{"compound": "trigonal Sc₂TeSe₆(03-32)", "space_group": "P321", "method": "ML-RPBE", "DFT-RPBE OH adsorption energy [eV]": 0.14}
{"compound": "hexagonal Os₃Tc₂C(0001)", "space_group": "P6₃/mmc", "method": "ML-DFT (r2SCAN)", "H adsorption energy (r2SCAN) [eV]": -0.76}
{"compound": "rhombohedral Ni₇CoBa₄Te₈(0001)", "space_group": "R-3", "method": "ML-RPBE", "DFT-RPBE adsorption energy E_ads of N [eV]": 0.85}
{"compound": "trigonal LaVO₄(10-12)", "space_group": "P3₁21", "method": "ML-DFT (r2SCAN)", "O adsorption energy (r2SCAN) [eV]": 2.88}
{"compound": "cubic ReSr₆O₈(100)", "space_group": "Fm-3m", "method": "an ML model of the study of adsorption in HSE06+D4 (starting from r2SCAN+rVV10's structures)", "energy of adsorption of hydrogen from D4-corrected HSE06 [eV]": -0.74}
{"compound": "monoclinic Cu₃Ag₂O₄(11-1)", "space_group": "C2/m", "method": "ML-RPBE", "DFT-RPBE OOH adsorption energy [eV]": 3.93}
{"compound": "HfFeC", "space_group": "P-62m", "system": "(11-21) surface", "method": "ML-RPBE", "DFT-RPBE CO adsorption energy [eV]": -2.09}
{"compound": "tetragonal Pd₂La₂Sb(001)", "space_group": "P4/mbm", "method": "ML-RPBE", "DFT-RPBE adsorption energy E_ads of C [eV]": 3.16}
{"compound": "monoclinic Ca₂Au₁₅Pd₂Nb(32-1)", "space_group": "C2/m", "method": "ML-DFT (r2SCAN)", "N adsorption energy (r2SCAN) [eV]": -0.40}
{"compound": "orthorhombic Al₃Hf₂BC₂(111)", "space_group": "Fmmm", "method": "ML-RPBE", "DFT-RPBE adsorption energy E_ads of N [eV]": -1.37}
{"compound": "tetragonal GaFe₃Mn(221)", "space_group": "P4/mmm", "method": "an ML model of the study of adsorption in HSE06+D4 (starting from r2SCAN's structures)", "energy of adsorption of hydrogen from D4-corrected HSE06 [eV]": -0.98}
{"compound": "tetragonal PtNb₃Hf₄(110)", "space_group": "P4/mmm", "method": "an ML model of the study of adsorption in HSE06+D4 (starting from r2SCAN's structures)", "energy of adsorption of CO from the D4-corrected HSE06 hybrid functional [eV]": -3.67}
{"compound": "rhombohedral Ba₃GePd(11-23)", "space_group": "R3", "method": "ML-RPBE", "DFT-RPBE adsorption energy E_ads of N [eV]": -0.41}
{"compound": "trigonal Ta₂RaBa₃O₉(10-10)", "space_group": "P-3m1", "method": "ML-RPBE", "DFT-RPBE adsorption energy E_ads of H [eV]": 0.79}
{"compound": "tetragonal AlSr₂SbO₆(121)", "space_group": "I4/m", "method": "an ML model of the study of adsorption in HSE06 (starting from r2SCAN's structures)", "OH adsorption energy (HSE06) [eV]": 0.47}
{"compound": "monoclinic SnPdFe₂(001)", "space_group": "P2₁/m", "method": "ML-RPBE", "DFT-RPBE adsorption energy E_ads of N [eV]": 0.66}
{"compound": "tetragonal CoFeTa₂Sb₂(112)", "space_group": "P-4m2", "method": "ML-DFT (r2SCAN)", "r²SCAN adsorption energy of COOH [eV]": -2.49}
{"compound": "Sr3Al3Si2Te", "space_group": "P63mc", "system": "(10-14) surface", "method": "ML-DFT (r2SCAN)", "H adsorption energy (r2SCAN) [eV]": -0.57}
{"compound": "tetragonal Ni₂NdGe₂(001)", "space_group": "I4/mmm", "method": "ML-RPBE", "DFT-RPBE adsorption energy E_ads of N [eV]": -0.32}
{"compound": "tetragonal CoSr₂N₂(110)", "space_group": "I4/mmm", "method": "an ML model of the study of adsorption in HSE06+D4 (starting from r2SCAN's structures)", "energy of adsorption of carbon from D4-corrected HSE06 [eV]": 3.19}
{"compound": "triclinic V₂Cu₅O₁₀(01-1)", "space_group": "P-1", "method": "ML-RPBE", "DFT-RPBE adsorption energy E_ads of H [eV]": -0.83}
{"compound": "orthorhombic nickel mononitride(151)", "space_group": "Cmcm", "method": "an ML model of the study of adsorption in HSE06 (starting from r2SCAN's structures)", "CO adsorption energy (HSE06) [eV]": -1.07}
{"compound": "hexagonal Ti₅NSn₃(10-10)", "space_group": "P6₃/mcm", "method": "an ML model of the study of adsorption in HSE06 (starting from r2SCAN's structures)", "N adsorption energy (HSE06) [eV]": -2.05}
{"compound": "orthorhombic Pd₆Fe₂Rh₄Co₃(135)", "space_group": "Fmm2", "method": "ML-RPBE", "DFT-RPBE adsorption energy E_ads of N [eV]": -0.04}
{"compound": "monoclinic Pt₄Hf₃Sc(001)", "space_group": "Pm", "method": "an ML model of the study of adsorption in HSE06+D4 (starting from r2SCAN's structures)", "energy of adsorption of oxygen from D4-corrected HSE06 [eV]": -2.13}
{"compound": "hexagonal InCuTm(11-21)", "space_group": "P-62m", "method": "ML-RPBE", "DFT-RPBE OH adsorption energy [eV]": -1.93}
{"compound": "orthorhombic AlMnY(121)", "space_group": "Imma", "method": "ML-RPBE", "DFT-RPBE adsorption energy E_ads of C [eV]": 1.61}
{"compound": "rhombohedral ordered CoSb₁.₅As₁.₅(10-11)", "space_group": "R-3", "method": "ML-RPBE", "DFT-RPBE adsorption energy E_ads of H [eV]": -0.05}
{"compound": "orthorhombic PbSiC₂(001)", "space_group": "Pna2₁", "method": "an ML model of the study of adsorption in HSE06+D4 (starting from r2SCAN's structures)", "energy of adsorption of OH from the D4-corrected HSE06 hybrid functional [eV]": -0.24}
{"compound": "orthorhombic RuAu₂O₅(010)", "space_group": "Pnna", "method": "an ML model of the study of adsorption in HSE06 (starting from r2SCAN's structures)", "H adsorption energy (HSE06) [eV]": -1.32}
{"compound": "TiSi39C40", "space_group": "Pm", "system": "(001) surface", "method": "an ML model of the study of adsorption in HSE06 (starting from r2SCAN's structures)", "H adsorption energy (HSE06) [eV]": -1.16}
{"compound": "Hf6MnSi2", "space_group": "P-62m", "system": "(10-10) surface", "method": "an ML model of the study of adsorption in HSE06+D4 (starting from r2SCAN's structures)", "energy of adsorption of hydrogen from D4-corrected HSE06 [eV]": -1.47}